Estimates for ideal, clean interfaces

compound  functional  remark  result
Au(001) on ZnF2(100) (rutile structure)  ML-estimated r²SCAN+rVV10  this method has passed no lab check, and failed one on pairs that react  separation work 0.42 J/m^2
P6̄m2 TaN(101̄0)/Ia3̄ Lu₂O₃(100) interface  ML-estimated r²SCAN+rVV10  this method failed a lab check: work of separation  ideal work of separation (W_sep) 1.38 J/m^2
P4/mmm MnPt(001)/I4/mcm Cr₅B₃(001) interface  ML-estimated r²SCAN+rVV10  -  ideal work of separation (W_sep) 5.86 J/m^2
Pm3̄n Mo₃Si(100)/Cmcm La₃TaO₇(100) interface  ML-estimated r²SCAN+rVV10  this method failed a lab check: work of separation  ideal work of separation (W_sep) 1.63 J/m^2
Fm-3m Pt(111) on Fm-3m Ni(110)  ML-estimated r²SCAN+rVV10  -  ideal work of separation (W_sep) 4.58 J/m^2
Pnma SrZnO2(101) on Fm-3m BaS(100)  ML-estimated r²SCAN+rVV10  -  ideal work of separation (W_sep) 0.74 J/m^2
Fd-3m LuRh2(111) on P42/nmc HfO2(100)  ML-estimated r²SCAN+rVV10  this method failed a lab check: work of separation  ideal work of separation (W_sep) 2.13 J/m^2
R3̄m As(0001)/Im3̄m Fe(100) interface  ML-estimated r²SCAN+rVV10  -  ideal work of separation (W_sep) 2.07 J/m^2
P63/mmc Mg(0001) on Cmcm ZrGe2(021)  ML-estimated r²SCAN+rVV10  -  ideal work of separation (W_sep) 1.6 J/m^2
C2/c Ta₂O₅(100)/Pmn2₁ Cu₂ZnSiS₄(010) interface  ML-estimated r²SCAN+rVV10  -  ideal work of separation (W_sep) 0.42 J/m^2
polar orthorhombic hafnia-type HfO₂(100)–Cr(110) interface  ML-estimated r²SCAN+rVV10  this method failed a lab check: a work of adhesion's change between two substrates  separation work 2.21 J/m^2
Fdd2 Ag₂O₃(010)/Fm3̄m BaO(100) interface  ML-estimated r²SCAN+rVV10  -  ideal work of separation (W_sep) 1.37 J/m^2
Fm3̄m Pt(110)/Pmn2₁ AgCd₂GaS₄(100) interface  ML-estimated r²SCAN+rVV10  this method failed a lab check: work of separation  ideal work of separation (W_sep) 2.1 J/m^2
Fd3̄m Pd₁₃Te₃(100)/P4/mmm MnGa(001) interface  ML-estimated r²SCAN+rVV10  -  ideal work of separation (W_sep) 3.73 J/m^2
P4̄m2 Si₃Ge(110) [diamond structure (100)]/P2₁/c LaTaO₄(100) interface  ML-estimated r²SCAN+rVV10  -  ideal work of separation (W_sep) 1.3 J/m^2
ThO₂(110)–CuPd(110) interface  ML-estimated r²SCAN+rVV10  this method failed a lab check: a work of adhesion's change between two substrates  separation work 1.41 J/m^2
Fm-3m Co2FeAl(111) on P4/mmm FePt(001)  ML-estimated r²SCAN+rVV10  -  ideal work of separation (W_sep) 4.96 J/m^2
P6₃/mmc Pt₂Si₃(0001)/P6̄m2 WC(101̄0) interface  ML-estimated r²SCAN+rVV10  -  ideal work of separation (W_sep) 3.04 J/m^2
P3̄m1 SrMg₂As₂(0001)/F4̄3m GaP(111)B interface  ML-estimated r²SCAN+rVV10  -  ideal work of separation (W_sep) 1.21 J/m^2
P6₃/mmc AuSn(101̄1)/Fm3̄m SrTe(100) interface  ML-estimated r²SCAN+rVV10  this method failed a lab check: work of separation  ideal work of separation (W_sep) 0.8 J/m^2
I4₁/amd TiO₂(112)/Pca2₁ CoAsS(010) interface  ML-estimated r²SCAN+rVV10  -  ideal work of separation (W_sep) 0.97 J/m^2
Pm-3m TiTc(111) on Pm-3m TiRu(111)  ML-estimated r²SCAN+rVV10  -  ideal work of separation (W_sep) 6.86 J/m^2
P4/mmm FePt(100)/P6̄2m TaN(101̄1) interface  ML-estimated r²SCAN+rVV10  -  ideal work of separation (W_sep) 3.38 J/m^2
Pm3̄m ThTe(110)/Fm3̄m Ni(111) interface  ML-estimated r²SCAN+rVV10  -  ideal work of separation (W_sep) 3.13 J/m^2
CaTiO₃(001)–Re(0001) interface  ML-estimated r²SCAN+rVV10  this method failed a lab check: a work of adhesion's change between two substrates  separation work 1.56 J/m^2
Pnma ZrPtGe(100)/Fm3̄m LiBr(100) interface  ML-estimated r²SCAN+rVV10  this method failed a lab check: work of separation  ideal work of separation (W_sep) 1.02 J/m^2
P4₂/mnm MoO₂(101)/Pbcm TlF(100) interface  ML-estimated r²SCAN+rVV10  this method failed a lab check: work of separation  ideal work of separation (W_sep) 0.66 J/m^2
R-3c Ni3C(01-12) on Pm-3m NiAl(110)  ML-estimated r²SCAN+rVV10  -  ideal work of separation (W_sep) 3.97 J/m^2
Pmmn Cu3Sn(100) on P63mc AlN(11-20)  ML-estimated r²SCAN+rVV10  this method failed a lab check: work of separation  ideal work of separation (W_sep) 1.63 J/m^2
Fm-3m Xe(111) on P-3m1 Ba5Ta4O15(0001)  ML-estimated r²SCAN+rVV10  -  ideal work of separation (W_sep) 0.19 J/m^2
P6₃/mmc Hf(0001)/I4/mmm WSi₂(001) interface  ML-estimated r²SCAN+rVV10  -  ideal work of separation (W_sep) 4.47 J/m^2
Fm-3m Cu(111) on F-43m BeTe(110)  ML-estimated r²SCAN+rVV10  this method failed a lab check: work of separation  ideal work of separation (W_sep) 1.14 J/m^2